Estimated by a model fitted to DFT

estimated r2SCAN+rVV10 run on KTbS2(0001) with a Pt2Si3(0001) overlayer (remark: this method failed a lab check: work of separation) finished: work of separation per unit area = 0.5 J/m²